Output of a DFT surrogate for possibly hypothetical materials:

Within ML-r2SCAN, monoclinic TaNiGe<sub>6</sub>Pt<sub>10</sub> (P2/m, #10) is found to have a bulk modulus B<sub>0</sub> of 189 GPa. trigonal AlZnCaSi<sub>2</sub> (P3m1, #156) was studied in ML-r2SCAN, where its predicted band-gap energy equals 0.0 eV. Within ML-r2SCAN, orthorhombic PdNi<sub>7</sub>Nb<sub>3</sub>Mg<sub>3</sub>Y (Cmc2<sub>1</sub>, #36) is found to have an elastic shear modulus of 53 GPa. Within ML-r2SCAN, Ta4Ir2Ag (R-3m) is found to have an elastic shear modulus of 77 GPa.